Estimates for ideal, clean interfaces

## NaInS$_{2}$(10$\bar{1}$4) covered by Sb$_{2}$S$_{3}$(101)
ML-r2SCAN+rVV10 results
work of separation: 0.31 J/m²